Formula; Space group; Theory; Vibrational Helmholtz free energy at 50 K [meV/atom]
BaCu2P3; R3m; ML-r2SCAN; 35.7